## amorphous Ga60Sn31W9 oxide
ML-r2SCAN+rVV10 results
remark: a learned potential made the glass
Young's modulus: 113 GPa

## melt-quenched amorphous P₂O₅-SiO₂ (molar ratio 77:23)
ML-r2SCAN+rVV10 results
remark: a learned potential made the glass
Young's modulus: 55 GPa

## melt-quenched amorphous Al₂O₃-TiO₂-ZrO₂-SrO (molar ratio 29:40:20.6:10.3)
ML-r2SCAN+rVV10 results
remark: a learned potential made the glass
Young's modulus: 126 GPa

## melt-quenched amorphous Si₀.₆₆Ca₀.₃₄O₁.₂₉N₀.₂₅
ML-r2SCAN+rVV10 results
remark: a learned potential made the glass
Young's modulus: 84 GPa

## melt-quenched amorphous HfO₂-ZrO₂-Ta₂O₅-SiO₂ (molar ratio 66.7:22.9:4.2:6.2)
ML-r2SCAN+rVV10 results
remark: a learned potential made the glass
Young's modulus: 138 GPa

## melt-quenched amorphous Nb₂O₅-GeO₂ (molar ratio 49.3:50.7)
ML-r2SCAN+rVV10 results
remark: a learned potential made the glass
Young's modulus: 58 GPa

## amorphous Si67B19Ba14 oxynitride with 36% N
ML-r2SCAN+rVV10 results
remark: a learned potential made the glass
Young's modulus: 82 GPa

## melt-quenched amorphous In₂O₃-HfO₂-ZnO (molar ratio 63.9:27.9:8.2)
ML-r2SCAN+rVV10 results
remark: a learned potential made the glass
Young's modulus: 113 GPa